Machine-learning estimates, not calculations

Formula, Theory, Remark, Work of separation W_sep [J/m^2]
orthorhombic RuB2(001)/oP10-CrB4(101), ML-r2SCAN+rVV10, -, 3.2
I4/mmm WSi2(001) on Fm-3m AgBr(110), ML-r2SCAN+rVV10, this method failed a lab check: work of separation, 1.2
P63/mmc Ti2AlC(0001) on Fd-3m LuRh2(110), ML-r2SCAN+rVV10, -, 4.7
hexagonal NbSe2(0001)/L12 VIr3(111), ML-r2SCAN+rVV10, -, 1.8
Co(0001)/NaF(110), ML-r2SCAN+rVV10, this method failed a lab check: a work of adhesion's change between two substrates, 0.5
cubic InAs(111)A/hexagonal SrCuAs(11-20), ML-r2SCAN+rVV10, -, 1
CoAl(110) on NaF(001) (rock salt structure), ML-r2SCAN+rVV10, this method failed a lab check: a work of adhesion's change between two substrates, 0.4
P63/mmc BaAgSb(0001) on Cmcm Ca3VN3(010), ML-r2SCAN+rVV10, -, 0.9
cubic LaPt2(110)/pyrochlore La2Zr2O7(110), ML-r2SCAN+rVV10, this method failed a lab check: work of separation, 1.2
hexagonal Zn(0001)/tetragonal Cu2CdSiTe4(103), ML-r2SCAN+rVV10, this method failed a lab check: work of separation, 0.7
Fm-3m BaTe(100) on R-3c GaBO3(10-14), ML-r2SCAN+rVV10, -, 0.5
hexagonal AlB2(10-12)/cubic HoTe(100), ML-r2SCAN+rVV10, -, 1.7
hexagonal CrSi2(10-10)/P-AuBr(001), ML-r2SCAN+rVV10, -, 1
monoclinic TiO(001)/cubic BeSe(110), ML-r2SCAN+rVV10, this method failed a lab check: work of separation, 1.2
tetragonal NbTe4(110)/fcc Au(110), ML-r2SCAN+rVV10, -, 1
Pa-3 PdAs2(110) on R-3m CuAlO2(01-12), ML-r2SCAN+rVV10, this method failed a lab check: work of separation, 0.8
TiSi2(111) [Fddd]/WC-type ZrTe(11-20), ML-r2SCAN+rVV10, -, 1.7
hexagonal In2Se3(10-10)/trigonal SnS2(0001), ML-r2SCAN+rVV10, -, 0.2
P-4m2 InGaSb2(001) [zincblende (100)] on I-42m Cu2CdSnS4(001), ML-r2SCAN+rVV10, -, 0.5
tetragonal Nb5Te4(110)/hexagonal BaAg5(10-10), ML-r2SCAN+rVV10, -, 1.1
trigonal SnSe2(0001)/zircon-type HfSiO4(101), ML-r2SCAN+rVV10, -, 0.5
trigonal Sb2Te(0001)/monoclinic CuAl(001), ML-r2SCAN+rVV10, -, 1.2
hexagonal VP(10-10)/cubic ZrO2(111), ML-r2SCAN+rVV10, this method failed a lab check: work of separation, 0.8
I4/mcm Nb5Si3(110) on Fm-3m MnS(100), ML-r2SCAN+rVV10, this method failed a lab check: work of separation, 2.1